Formula & Symmetry & Method & Remark & Result \\
\hline
Na3La9Cd2Ge17Te25 & P-1 & ML-hybrid DFT (HSE06) & - & estimated E$_{g}$ 0.9 eV \\
Sr$_{2}$NiRuCa$_{6}$ & #1 & ML-r2SCAN+U & - & bulk modulus K 21 GPa \\
non-crystalline La$_{0.81}$Al$_{0.19}$O$_{1.39}$N$_{0.073}$ & - & ML-r2SCAN+rVV10 & a learned potential made the glass & mass density ρ$_{m}$ 5.8 g/cm³ \\
junction between Si$_{1-x}$Ge$_{x}$ (x = 0.9375) and Al$_{x}$Ga$_{1-x}$As (x = 0.625), pseudomorphic on GaAs(001) & - & ML-HSE06+SOC & this method failed a lab check & VBO (Si$_{0.0625}$Ge$_{0.9375}$ − Al$_{0.625}$Ga$_{0.375}$As) 0.9 eV \\